# Approximate values from a learned model for known or invented materials (not calculations)

Crystal, Space group, Method, G-modulus [GPa]
CrRh₂Si, "Cmcm, orthorhombic", ML-DFT-r2SCAN, 90